Surrogate-model predictions

ML-HSE06 run on monoclinic ZrO2 (space group P21/c), Re on Zr's site next to interstitial C (remark: shallow levels aren't counted) finished: transition level below conduction band (+6/+5) = 3.41 eV
ML-predicted HSE06 run on rhombohedral LaAlO3 (space group R-3c), Ca on La's site next to Re on La's site (remark: shallow levels aren't counted) finished: transition level below conduction band (+1/0) = 2.68 eV
surrogate HSE06 run on hexagonal La₂O₃ (space group P3̄m1), Nb_La–C_La center (remark: shallow levels aren't counted) finished: transition level below conduction band (-3/-4) = 0.92 eV
ML-HSE06 run on monoclinic HfO2 (space group P21/c), Lu on Hf's site next to interstitial vanadium (V, which isn't a vacancy) (remark: shallow levels aren't counted) finished: transition level below conduction band (-1/-2) = 0.54 eV
surrogate HSE06 run on alpha-Al2O3 (space group R-3c), interstitial Co next to interstitial Na (remark: shallow levels aren't counted) finished: transition level below conduction band (+4/+3) = 7.47 eV
ML-HSE06 run on GaN, Ca_Ga–C_Ga center (remark: shallow levels aren't counted) finished: transition level below conduction band (+1/0) = 2.37 eV
surrogate HSE06 run on 4H-SiC (space group P63mc), K on Si's site next to O on C's site (remark: shallow levels aren't counted) finished: transition level below conduction band (0/-1) = 1.7 eV
ML-HSE06 run on h-BN (space group P63/mmc), Hf on B's site next to interstitial Co (remark: shallow levels aren't counted) finished: transition level below conduction band (+1/0) = 2.38 eV